Formula, Symmetry, Case, Functional, Remark, Result
Sb (0001)–Mo2B (101) (CuAl2 structure) interface, -, -, ML-r2SCAN+rVV10, this method failed a lab check, interfacial work of separation 2.22 J/m2
SrLu2O4(100), #62, from the bulk band edges, ML-r²SCAN, -, ionization potential (IP) 3.62 eV
crystalline PtTa on an Al2O3 substrate, -, -, ML-r²SCAN, a learned potential made the glass; this method failed a lab check, effective workfunction Φ_eff 4.49 eV
"non-crystalline Al2O3–GeO2 (92.3 mol% Al2O3, 7.7 mol% GeO2)", -, -, ML-r2SCAN with HSE06's shift, a learned potential made the glass; this method failed a lab check, estimated optical band gap (Tauc) 5.21 eV